Estimated by a model fitted to DFT

{"formula": "monoclinic HfO2", "sg": "P21/c", "case": "complex of a Nb atom occupying a Hf site and W substituting for Hf", "xc": "ML-estimated HSE06", "pair binding energy at total charge +2 [eV]": -0.11}